Estimates, from a fitted model

For each compound: ML-estimated bandgap [eV]; ML-estimated characteristic Debye temperature [K]; ML-estimated incompressibility [GPa]; ML-estimated room-temperature thermal conductivity [W m⁻¹ K⁻¹]; ML-estimated shear modulus [GPa]
TlAuSe1.9O0.1, 0.91 120 32.0 0.55 12
Ag0.01Cu0.99AlSe2, 2.67 270 74 2.72 28
Hg0.96Fe0.04S, 1.55 150 41.4 0.86 14
GeS0.07Se0.93, 1.21 220 36.1 1.46 20
K2NbAgSe4, 2.15 150 17.9 0.79 7.7
Na2KAs, 1.02 270 24.0 1.48 14
BaCa2BrF5, 7.78 330 58 1.55 29
CsZnCO3Cl, 6.07 230 29.3 1.09 13